Estimates for ideal, clean interfaces

compound & functional & remark & result \\
\hline
La(001)–ReB2(11−20) interface & surrogate r2SCAN+rVV10 & this method has passed no lab check, and failed one on pairs that react & interfacial cleavage energy 3.5 J/m² \\
film of full-Heusler Co2MnSn(100) on delafossite PtCoO2(01-12) & surrogate r2SCAN+rVV10 & - & work of separation (WoS) 3.1 J/m² \\
Pd(001) on MoC(10−11) (tungsten carbide structure) & surrogate r2SCAN+rVV10 & this method has passed no lab check, and failed one on pairs that react & interfacial cleavage energy 4.3 J/m² \\
film of orthorhombic Sr2Sn(001) on m-LaVO4(010) & surrogate r2SCAN+rVV10 & - & work of separation (WoS) 0.9 J/m² \\
film of inverse perovskite Ti3InN(111) on NaCl-type KI(100) & surrogate r2SCAN+rVV10 & this method failed a lab check: work of separation & work of separation (WoS) 0.5 J/m² \\
film of tetragonal TiSb2(101) on rock-salt ThGe(100) & surrogate r2SCAN+rVV10 & - & work of separation (WoS) 1.6 J/m² \\
film of CaCu5-type ThIr5(10-10) on monoclinic Y2Si2O7(010) & surrogate r2SCAN+rVV10 & this method failed a lab check: work of separation & work of separation (WoS) 1.7 J/m² \\
film of B2 NdCd(100) on orthorhombic Ag3Sn(001) & surrogate r2SCAN+rVV10 & - & work of separation (WoS) 2.2 J/m² \\